P63/mcm Zr5Al3C(0001) on Imma Zn2SnO4(001) [spinel (100)] by ML-r²SCAN+rVV10 (remark: this method failed a lab check) → work of separation (WoS) 3.5 J m⁻²